Estimated by a model fitted to DFT

Formula; System; Theory; Charge-neutral pair binding energy [eV]
tetragonal SrTiO3; Mg_Sr-Li_i pair; ML-HSE06; 0.2